According to ML-r2SCAN+rVV10, the 1L MoS2/Bi(01-12) interface has a unrelaxed work of separation of 0.4 J/m².

According to ML-r2SCAN+rVV10, monolayer MoSi2N4 on Cr(100) has a unrelaxed work of separation of 1.3 J/m².

At the ML-r2SCAN+rVV10 level, the 1L SnSe2/Ag(100) interface shows a unrelaxed work of separation of 1.1 J/m².

At the ML-r2SCAN+rVV10 level, the 1L WSi2N4/Ru(0001) interface shows a unrelaxed work of separation of 0.5 J/m².